Surrogate-model predictions

zinc-blende InP (F-43m), Ti on In's site next to interstitial In
functional: estimated HSE06
reaction energy gain for Ti_In(0) + In_i(+1) → Ti_In–In_i(+1): 0.65 eV

B1 MgO, C_O-V_O complex
functional: ML-estimated HSE06
binding energy of the complex formed via C_O(-1) + v_O(0) → C_O–v_O(-1): 0.65 eV

alpha-quartz GeO2 (P3121), nearest-neighbor pair of a H atom at an interstitial site and Se substituting for O
functional: ML-HSE06
binding energy in the neutral charge state: 0.2 eV

anatase TiO2 (I41/amd), nearest-neighbor pair of Se at an O site and substitutional Fe on the Ti sublattice
functional: ML-estimated HSE06
remark: shallow levels aren't counted
E_C − ε(+6/+5): 2.64 eV

bixbyite In2O3, complex of Sr substituting for In and a Zr atom occupying an In site
functional: surrogate HSE06
remark: shallow levels aren't counted
ε(+1/0) − E_V: 0.33 eV

monoclinic Ga2O3, one K atom in an interstitial position next to Cu substituting for Ga
functional: ML-estimated HSE06
remark: shallow levels aren't counted
+2/+1 transition level relative to the CBM (downward): 3.92 eV

rhombohedral LaAlO3, In in place of one La atom paired with an In_La substitution
functional: ML-HSE06
remark: shallow levels aren't counted
+1/0 level relative to the VBM: 0.22 eV

molybdenite (MoS2) (P63/mmc), Ga on Mo's site next to P on S's site
functional: ML-HSE06
fixed-charge binding energy for Ga_Mo(0) + P_S(-1) → Ga_Mo–P_S(-1): 0.64 eV

HfZrO4 (Pc), nearest-neighbour pair of Ta at a site normally held by Hf and one Cu atom in place of a host Zr atom, an ordered alloy
functional: ML-predicted HSE06
energy gain upon Cu_Zr(-3) + Ta_Hf(-1) → Cu_Zr–Ta_Hf(-4): -0.02 eV

hexagonal La2O3 (P-3m1), first-neighbour pair formed by Fe substituting for La and the O monovacancy
functional: ML-predicted HSE06
energy gain upon Fe_La(-1) + v_O(+2) → Fe_La–v_O(+1): 0.8 eV

β-Si3N4 (P63/m), Ge on Si's site next to interstitial Be
functional: estimated HSE06
fixed-charge binding energy (q = -2): 1.08 eV

BN (F-43m), nearest-neighbor pair of Y at a B site and La substituting for B
functional: surrogate HSE06
charge-conserving binding energy for La_B(+1) + Y_B(0) → La_B–Y_B(+1): 0.9 eV

Al2O3 (C2/m), Ta atom at an interstitial site carrying total charge +3, θ-phase
functional: ML-predicted r2SCAN
long-range migration barrier: 1.31 eV

InGaZnO4 (P2/m), Ba substituting for Ga paired with the Si-on-Ga substitution at nearest-neighbour distance, an ordered alloy
functional: ML-HSE06
binding energy (positive if they attract) (Ba_Ga(0) + Si_Ga(+1) → Ba_Ga–Si_Ga(+1)): 0.52 eV

HfSiO4 (I41/amd), magnesium substituting for hafnium paired with silicon at a hafnium site
functional: ML-estimated HSE06
binding energy (attraction positive) for Mg_Hf(0) + Si_Hf(0) → Mg_Hf–Si_Hf(0): 1.01 eV

α-quartz SiO2, interstitial Cu next to interstitial Li
functional: ML-predicted HSE06
pair binding energy (Cu_i(-1) + Li_i(+1) → Cu_i–Li_i(0)): 1.95 eV